ML-r2SCAN predicts that orthorhombic Pd5Hf3Si (space group Imma) has an interband contribution to ε2 at 3 eV of 13.
ML-r2SCAN predicts that monoclinic Ag3Ca2AsO6 (space group C2/m) has an electronic polarizability of 23 Å³ per formula unit.